# Predictions of a model fitted to DFT for possibly hypothetical materials

ML-r2SCAN meta-GGA run on Sc13Al3InRu in Cm finished: reflectance at 650 nm = 54.3 %